# Predictions of a model fitted to DFT for known or invented materials

crystal  space group  system  functional  VBM depth below vacuum [eV]
O7P2VZn  No. 14  (10-1) slab, from the bulk band edges  ML-HSE06  4.98